ML estimates for possibly hypothetical materials

| formula | space group | functional | shear modulus [GPa] |
|---|---|---|---|
| orthorhombic LaMg7 | Immm, no. 71 | ML-r2SCAN+rVV10 | 21 |
| orthorhombic Al3BiIr2Pd3Sr3 | Cmcm, no. 63 | ML-r2SCAN | 31 |